These calculated values have been blurred a little, so none is exact

With approximate hybrid DFT (HSE06), we obtain for the C-vacancy pair (CGa–VN) in wurtzite GaN (remark: C_Ga–v_N can rearrange into a lower defect) an E_bind (energy cost of separating the pair) for C_{Ga}⁺ + V_{N}⁰ -> (C_{Ga}–V_{N})⁺ of 1.64 eV. With approximate hybrid DFT (HSE06), we obtain for the F-P pair (FO–PSi) in zircon-type HfSiO₄ (remark: the host may rearrange around F_O(-1)) an E_bind (energy cost of separating the pair) for F_{O}⁻ + P_{Si}⁺ -> (F_{O}–P_{Si})⁰ of 2.41 eV.